Estimated by a model fitted to DFT

## Ti(10-10) [P6_3/mmc]/Co(10-11) [P6_3/mmc] stack
ML-estimated r2SCAN+rVV10 results
interfacial work of separation: 5.26 J m-2

## SbI3(10-11) [R-3]/SnO(001) [P4/nmm] stack
ML-estimated r2SCAN+rVV10 results
interfacial work of separation: 0.28 J m-2

## NbB(001) [Cmcm]/WSi2(101) [I4/mmm] stack
ML-estimated r2SCAN+rVV10 results
interfacial work of separation: 5.52 J m-2

## Ni3Ge(100) [Pm-3m]/PbTiO3(100) [Pm-3m] stack
ML-estimated r2SCAN+rVV10 results
remark: this method failed a lab check: work of separation
interfacial work of separation: 2.56 J m-2

## I-42d MgSiAs2(110) on I-42d CuGaSe2(110)
ML-estimated r2SCAN+rVV10 results
interfacial work of separation: 0.62 J m-2

## P6/mmm ScB2(10-11) on I4/mcm Hf2Si(211)
ML-estimated r2SCAN+rVV10 results
interfacial work of separation: 3.46 J m-2

## NiB(111) [Cmcm]/ScAs(100) [Fm-3m] stack
ML-estimated r2SCAN+rVV10 results
interfacial work of separation: 1.46 J m-2

## ThRh3(111) [Pm-3m]/Fe3O4(111) [Fd-3m] stack
ML-estimated r2SCAN+rVV10 results
interfacial work of separation: 4.13 J m-2